A fitted model's guesses for possibly hypothetical materials

| crystal | symmetry | theory | refraction index |
|---|---|---|---|
| AgAlMg2SSe3 | P-1 | ML-HSE06 | 2.20 |